Predictions of a model fitted to DFT for possibly hypothetical materials:

With ML-r²SCAN+rVV10, quasi-harmonic to first order, we obtain for Cd1 Mg2 S2 Te1 (space group Cmc2$_1$) a r²SCAN orientation-averaged coefficient of linear thermal expansion at 300 K of 4.9 ppm/°C. With ML-r²SCAN, we obtain for Au10 Pb2 Pd36 Sb9 Zn3 (space group Pm) an orientation-averaged linear expansion coefficient α(300 K) of 14.4 ppm/°C. Calculations on F2 O2 S1 (space group P2$_1$/c) with ML-r²SCAN+rVV10, quasi-harmonic to first order yield a r²SCAN orientation-averaged coefficient of linear thermal expansion at 300 K of 29.4 ppm/°C. Calculations on N6 O1 Zr8 (space group Fm$\bar{3}$m) with ML-r²SCAN, quasi-harmonic to first order yield a r²SCAN orientation-averaged coefficient of linear thermal expansion at 300 K of 6.6 ppm/°C. Calculations on Mg3BeSe4 (space group I-42m) with ML-r²SCAN, quasi-harmonic to first order yield a r²SCAN orientation-averaged coefficient of linear thermal expansion at 300 K of 6.5 ppm/°C. Calculations on Rh6 Si4 Sr1 (space group P$\bar{6}$m2) with ML-r²SCAN, quasi-harmonic to first order yield a r²SCAN orientation-averaged coefficient of linear thermal expansion at 300 K of 8.4 ppm/°C. Calculations on B1 Hf1 In1 (space group P$\bar{3}$m1) with ML-r²SCAN yield an orientation-averaged linear expansion coefficient α(300 K) of 9.8 ppm/°C. Calculations on Fe1 Ge2 La6 S14 (space group P3) with ML-r²SCAN+rVV10, quasi-harmonic to first order yield a r²SCAN orientation-averaged coefficient of linear thermal expansion at 300 K of 10.9 ppm/°C. With ML-r²SCAN+rVV10, quasi-harmonic to first order, we obtain for AlGaP4Se4S3 (space group C2/c) a r²SCAN orientation-averaged coefficient of linear thermal expansion at 300 K of 15.4 ppm/°C. With ML-r²SCAN, quasi-harmonic to first order, we obtain for Au4ZnGa2 (space group R3m) a r²SCAN orientation-averaged coefficient of linear thermal expansion at 300 K of 19.3 ppm/°C. With ML-r²SCAN, quasi-harmonic to first order, we obtain for Lu5 O12 Sc3 (space group Ia$\bar{3}$d) a r²SCAN orientation-averaged coefficient of linear thermal expansion at 300 K of 8.9 ppm/°C. Calculations on In2 Mg2 N3 (space group C2/m) with ML-r²SCAN, quasi-harmonic to first order yield a r²SCAN orientation-averaged coefficient of linear thermal expansion at 300 K of 9.1 ppm/°C. With ML-r²SCAN, quasi-harmonic to first order, we obtain for YGe4N6 (space group P6/mmm) a r²SCAN orientation-averaged coefficient of linear thermal expansion at 300 K of 4.9 ppm/°C. With ML-r²SCAN, quasi-harmonic to first order, we obtain for Co5 La12 Zn1 (space group Immm) a r²SCAN orientation-averaged coefficient of linear thermal expansion at 300 K of 11.8 ppm/°C. With ML-r²SCAN, quasi-harmonic to first order, we obtain for Ga3 Rh1 Ru2 (space group P4/mmm) a r²SCAN orientation-averaged coefficient of linear thermal expansion at 300 K of 9.6 ppm/°C. With ML-r²SCAN, we obtain for La2 O5 Pt2 (space group P4$_2$/m) an orientation-averaged linear expansion coefficient α(300 K) of 7.7 ppm/°C. Calculations on B2 Ge4 W9 (space group I$\bar{4}$2m) with ML-r²SCAN, quasi-harmonic to first order yield a r²SCAN orientation-averaged coefficient of linear thermal expansion at 300 K of 6.6 ppm/°C. Calculations on Al1 Rh3 (space group Fm$\bar{3}$m) with ML-r²SCAN, quasi-harmonic to first order yield a r²SCAN orientation-averaged coefficient of linear thermal expansion at 300 K of 9.5 ppm/°C. With ML-r²SCAN, quasi-harmonic to first order, we obtain for Nb1 O8 Pr2 Sb1 (space group C2) a r²SCAN orientation-averaged coefficient of linear thermal expansion at 300 K of 10.3 ppm/°C. With ML-r²SCAN, we obtain for Ba3 Ge1 O5 (space group I4/mcm) an orientation-averaged linear expansion coefficient α(300 K) of 15.6 ppm/°C. With ML-r²SCAN, quasi-harmonic to first order, we obtain for B24 Bi3 Sc8 Si1 (space group I4/mmm) a r²SCAN orientation-averaged coefficient of linear thermal expansion at 300 K of 7.7 ppm/°C. With ML-r²SCAN, quasi-harmonic to first order, we obtain for F6 Ge1 Mg1 (space group R$\bar{3}$) a r²SCAN orientation-averaged coefficient of linear thermal expansion at 300 K of 22.9 ppm/°C. With ML-r²SCAN, quasi-harmonic to first order, we obtain for Pd3 Sr2 Zn2 (space group C2/m) a r²SCAN orientation-averaged coefficient of linear thermal expansion at 300 K of 16.7 ppm/°C. Calculations on Co2 O6 Sr3 (space group C2/m) with ML-r²SCAN, quasi-harmonic to first order yield a r²SCAN orientation-averaged coefficient of linear thermal expansion at 300 K of 13.2 ppm/°C.